{"compound": "junction between InAs₀.₇₅P₀.₂₅ and GaAs₀.₁₂₅Sb₀.₈₇₅ on a (001) InP substrate", "method": "ML-HSE06+SOC", "remark": "this method failed a lab check", "VBO (first layer relative to the second layer) [eV]": -0.72}
{"compound": "CdS0.0625Se0.3125Te0.625/CdS0.1875Se0.0625Te0.75 on MgTe(001)", "method": "ML-HSE06+SOC", "remark": "this method failed a lab check", "VBO (first layer relative to the second layer) [eV]": -0.04}
{"compound": "junction between KTaO₃ and SrHf₀.₅Ti₀.₅O₃ on a (001) Ca₀.₅Pb₀.₅HfO₃ substrate", "method": "an ML model of a dielectric-dependent hybrid+SOC", "remark": "this method failed a lab check", "VBO (first layer relative to the second layer) [eV]": 0.12}
{"compound": "CaGe₁₂H₁₂O₆", "space_group": "C2/m", "method": "ML-r²SCAN+rVV10", "shear modulus [GPa]": 13.7}
{"compound": "junction between LaGaO₃ and BaTiO₃ on a (001) Ba₀.₅Sr₀.₅Sn₀.₂₅Ge₀.₇₅O₃ substrate", "method": "an ML model of a dielectric-dependent hybrid+SOC", "remark": "this method failed a lab check", "VBO (first layer relative to the second layer) [eV]": -0.27}
{"compound": "Pd₂Y₃", "space_group": "P4/mbm", "method": "ML-r²SCAN+rVV10", "formation energy per atom [eV/atom]": -0.71}
{"compound": "YB₁₂ contact on AlN (101̄0)", "method": "ML-r²SCAN with HSE06 band edges", "remark": "this method failed a lab check", "Schottky barrier Φn [eV]": 2.35}
{"compound": "Pnma Ru2Si(001) on Pnna GeAsSe(001)", "method": "ML-r²SCAN+rVV10 with HSE06 band edges", "remark": "this method failed a lab check", "Schottky barrier Φn [eV]": 1.14}
{"compound": "TaBi₂S₃ in bilayer form", "method": "ML-r²SCAN+rVV10", "remark": "this method failed a lab check", "reversible work of separation per unit interface area [J m⁻²]": 0.373}
{"compound": "junction between In₀.₂₅Al₀.₄₃₇₅Ga₀.₃₁₂₅N and Al₀.₉₃₇₅Ga₀.₀₆₂₅N on a (0001) GaN substrate", "method": "ML-HSE06+SOC", "remark": "this method failed a lab check", "CBO (second layer relative to the first layer) [eV]": 1.45}
{"compound": "Ta", "space_group": "Im3̄m", "system": "manganese dissolved at low concentration", "method": "ML-r2SCAN", "enthalpy of solution from the pure element [eV]": 0.27}
{"compound": "Sc₀.₈Tm₀.₂O₁.₀₉N₀.₂₇/4H-SiC stack", "method": "ML-r²SCAN with hybrid band edges", "remark": "a learned potential made the glass; this method failed a lab check; 4f levels left out", "CBO (insulator relative to the semiconductor) [eV]": 0.19}